Predictions of a model fitted to DFT for real and hypothetical materials (not simulated directly).

Crystal	Space group	Theory	Remark	Estimated logarithmic volume derivative of the minimum direct bandgap [eV]
LiCN	Pnma	ML-r²SCAN	-	3.34
Pb2CdO2Cl2	P2	ML-r2SCAN+rVV10	-	1.88
CdGa4Sb2O12	I4/m	ML-r²SCAN	-	-8.19
K3Sr2OsO6 (potassium strontium osmium oxide)	C2/m	ML-r²SCAN	-	0.67
Tl2As2B2Se6	C2/m	ML-r2SCAN+rVV10	-	2.10
Hg4BeSe5 (mercury beryllium selenide)	I-4	ML-r2SCAN+rVV10	-	-2.12
CuTeF6	Cc	ML-r2SCAN+U	-	0.08
Sr2Sb2S6	R-3	ML-r2SCAN+rVV10	-	0.52
AgInSe2 (silver indium selenide)	P-4m2	ML-r²SCAN	-	-1.64
C12H10Ge2N4O8	P21/c	ML-r2SCAN+rVV10	-	0.92
Dy2Be2TiO7	P21212	ML-r²SCAN	4f levels left out	-1.18
Sr2CaTeO6	P21/c	ML-r²SCAN	-	-8.61
(C8H14B2)Cl2	R3	ML-r2SCAN+rVV10	-	0.86
Na3RuSc3O8 (sodium ruthenium scandium oxide)	C2/m	ML-r²SCAN	-	0.51
Ra3Se2S	Immm	ML-r2SCAN+rVV10	-	1.61
Ca3In2SiSb2O13	C2/c	ML-r²SCAN	-	-6.62
AlTe (aluminum telluride)	R-3m	ML-r2SCAN+rVV10	-	2.13
Fe3CoBi4S12 (iron cobalt bismuth sulfide)	P4mm	ML-r2SCAN+U	-	1.10
TiCoO3 (titanium cobalt oxide)	Pnma	ML-r2SCAN+U	-	1.43
Tb6Fe2PdO12 (terbium iron palladium oxide)	P-1	ML-r²SCAN	4f levels left out	-0.73
MnSnF4 (manganese tin fluoride)	C2	ML-r2SCAN+U	-	1.10
ZrSi2N4	Cc	ML-r²SCAN	-	-0.28
K6Zr2O7	P21/c	ML-r²SCAN	-	-3.60
C6H8Li2O11S2	P-1	ML-r2SCAN+rVV10	-	0.98